Surrogate-model predictions

Within ML-estimated r2SCAN+rVV10, Fm-3m YB12(111) on F-43m InSb(110) (remark: this method failed a lab check: work of separation) is found to have a separation work of 1.57 J/m^2.
the tetragonal Rb$_2$CaH$_4$(001)/cubic GaSb(110) interface was studied in ML-estimated r2SCAN+rVV10, where its separation work equals 0.27 J/m^2.
Within ML-estimated r2SCAN+rVV10, the D03 LaMg$_3$(110)/cubic SrN$_2$O$_6$(110) interface (remark: this method failed a lab check: work of separation) is found to have a separation work of 2.59 J/m^2.
Within ML-estimated r2SCAN+rVV10, Pt(001) on BaF2(111) (fluorite structure) (remark: this method failed a lab check: a work of adhesion's change between two substrates) is found to have an ideal work of separation (W$_{sep}$) of 0.61 J/m^2.